Formula & Space group & System & Method & Ionization potential (IP) [eV] \\
\hline
cubic Sr$_{2}$SiGeO$_{6}$ (111) & Fm$\bar{3}$m, cubic & from the bulk band edges & ML-HSE06 hybrid DFT & 5.69 \\